| Compound | Symmetry | Case | Method | Remark | Result |
|---|---|---|---|---|---|
| B-terminated VB2 (0001)–TiN (001) interface | - | - | ML-r2SCAN+rVV10 | this method failed a lab check | angle of contact 68 degrees |
| rhombohedral HgNiSO | #160 | - | ML-r2SCAN+rVV10 | - | absorptive part ε2 of the complex permittivity for 633 nm light 7 |
| triclinic V2MgO2F8 | #2 | - | ML-r2SCAN+rVV10 shifted to the HSE06 gap | - | n(0) 1.6 |
| Ba4Ga2Zn | I4/mmm | - | ML-DFT-r2SCAN | - | volume-specific absorption cross-section σ_abs/V of a small sphere in H₂O (400–700 nm) 28 μm²/μm³ |
| LaCoZn2 | Cmcm | - | ML-DFT-r2SCAN | - | energy of cohesion 3.1 eV/atom |
| tetragonal WSiO4 | #129 | - | ML-r2SCAN+U | - | estimated band-gap deformation potential dE_g/d ln V 0.8 eV |
| trigonal Lu3NPt2 | #164 | - | ML-DFT-r2SCAN | - | elastic modulus (E) 145 GPa |
| orthorhombic Ca2AsN3(100) | #36 | - | ML-DFT-r2SCAN | - | mean of the two principal surface stresses (tension positive) 1.3 N/m |
| orthorhombic Ga2InTiB | #65 | - | ML-DFT-r2SCAN | - | largest gap in the phonon spectrum 204 cm⁻¹ |
| monoclinic ZnAl2S4 (zinc thioaluminate) | #9 | - | ML-r2SCAN+rVV10 | - | Debye temperature ΘD based on the mean phonon frequency ⟨ω⟩ 514 K |
| orthorhombic Ga3ZnTi3Hf2 | #55 | - | ML-DFT-r2SCAN | - | θD 381 K |
| tetragonal AgPd6V | #123 | - | ML-DFT-r2SCAN | - | ρ0 × λ 12 ×10⁻¹⁶ Ω m² |
| monoclinic Ir7In3Zn10Ca16 | #12 | - | ML-DFT-r2SCAN | - | interband ε2 at 1.25 eV 23 |
| tetragonal HoN2O4Cl | #123 | - | ML-DFT-r2SCAN | - | sum of IR intensities 4810 km/mol |
| rhombohedral MoSeO | #160 | Se-on-Mo antisite | ML-DFT-HSE06 | further charges may be stable | (0/−1) CTL below the CBM 0.8 eV |
| monoclinic CuPd5 | #12 | - | ML-DFT-r2SCAN | - | interband ε2 at 1 eV 43 |